Estimated by a model fitted to DFT

cubic YAG [No. 230], vacancy-assisted diffusion of substitutional As on O sites, garnet, singly positive | ML-r2SCAN | migration barrier: 2.56 eV
hexagonal beryllium oxide [No. 186], vacancy-assisted diffusion of substitutional Mo on Be sites, wurtzite, net charge 0 | estimated r2SCAN | migration barrier: 3.24 eV
orthorhombic nickel monosilicide [No. 62], vacancy-assisted diffusion of substitutional Bi on Ni sites, orthorhombic | surrogate r2SCAN | migration barrier: 2.45 eV
cubic cadmium telluride [No. 216], interstitial Ru diffusion, zinc-blende, doubly positive | ML-predicted r2SCAN | migration barrier: 0.93 eV
tetragonal titanium dioxide [No. 141], interstitial Ni diffusion, anatase, triply positive | estimated r2SCAN | migration barrier: 0.98 eV
Y2O3 [Ia-3], P migration by the vacancy mechanism, bixbyite, on O's site, paired with a vacancy of O, charge +1 | surrogate r2SCAN | migration barrier: 2.01 eV
cubic indium oxide [No. 206], interstitial Mn diffusion, bixbyite, net charge +4 | surrogate r2SCAN | migration barrier: 1.32 eV
cubic zinc selenide [No. 216], interstitial Zr diffusion, zinc-blende, singly positive | surrogate HSE06 | migration barrier: 1.47 eV
orthorhombic yttrium fluoride [No. 62], interstitial Au diffusion, orthorhombic, singly negative | ML-predicted r2SCAN | migration barrier: 1.02 eV
NiSi2 [Fm-3m], W migration by the vacancy mechanism, fluorite-type, on Ni's site, paired with a vacancy of Ni | ML-r2SCAN | migration barrier: 3.3 eV
hexagonal zinc oxide [No. 186], interstitial Ni diffusion, wurtzite, singly positive | surrogate r2SCAN | migration barrier: 0.46 eV
cubic boron arsenide [No. 216], interstitial Ti diffusion, zinc-blende, doubly positive | ML-estimated HSE06 | migration barrier: 2.68 eV